Approximate values: calculated results with some random noise added.

The conduction offset (film less substrate) for a HfO2(001) (P42/nmc)/KH(100) (Fm-3m) heterostructure, according to approximate r²SCAN+rVV10 with HSE06 band edges, is 0.44 eV.
With the approximate r²SCAN+rVV10 with HSE06 band edges functional, the conduction offset (film less substrate) for a Mg2Si(111) (Fm-3m)/BaAgP(0001) (P63/mmc) heterostructure works out to about -0.25 eV.
The approximate r²SCAN+rVV10 with HSE06 band edges functional places the conduction offset (film less substrate) for a CaI2(0001) (P-3m1)/Nd2O3(0001) (P-3m1) heterostructure (remark: 4f levels left out) at about -1.44 eV.
The approximate r²SCAN+rVV10 with HSE06 band edges conduction offset (film less substrate) for a Sb2S3(100) (Pnma)/CoF2(100) (P42/mnm) heterostructure is about -2.07 eV.
Our approximate r²SCAN+rVV10 with HSE06 band edges estimate of the conduction offset (film less substrate) for a Ca3V2O8(100) (C2/m)/Ta2O5(100) (C2/c) heterostructure is 0.11 eV.
